VSb2 (space group C2/m) by ML-r²SCAN -> reflectance (633 nm) 52.9 %
YOF (space group No. 19) by ML-r²SCAN+rVV10 shifted to the HSE06 gap -> birefringence at long wavelengths 0.034
LiSbTe2 (space group Pnma) by ML-r²SCAN+rVV10 -> estimated band gap with spin-orbit coupling 0.85 eV
Zr₂TeCl₂ (space group No. 8) by ML-rev-vdW-DF2 -> states at Fermi level 0.219 per eV per atom
Sr₂GeTe₂S₂ (space group No. 11), at 300 K by ML-r²SCAN+rVV10 -> median speed (heat carriers) 1.73 km/s
TiNbSiO₅ (space group No. 62) by ML-r²SCAN+U -> density 4.38 g/cm³
CrCoTlF₆ (space group No. 8) by ML-r²SCAN+U and HSE06 -> largest longitudinal e 0.31 C/m²
MoHf₂O₆ (space group No. 15) by ML-r²SCAN+U -> estimated gap slope with log volume -0.15 eV
CuPt₃Sr₂Si₄ (space group No. 115) by ML-r²SCAN -> permittivity at 633 nm (ε2) 12.1
YbAu (space group Pm-3m) by ML-r²SCAN -> longitudinal sound speed 2.81 km/s
KLiZrI6 (space group P-31c) by ML-HSE06 -> estimated least direct gap 2.71 eV
Mg₃Y₆La₄Li₂C₅ (space group No. 160) by ML-r²SCAN -> permittivity at 633 nm (ε2) 12.6
ZrPdSi3 (space group P41) by ML-r²SCAN -> density 5.76 g/cm³
Sr2Au3InSb4 (space group P-4m2) by ML-r²SCAN+rVV10 -> states at Fermi level 0.230 per eV per atom
SrMgSn2 (space group I4/mmm) by ML-r²SCAN -> magnetic moment 0.000 μB/atom
Re₅Ti₄ (space group No. 139) by ML-r²SCAN -> states at Fermi level 0.70 per eV per atom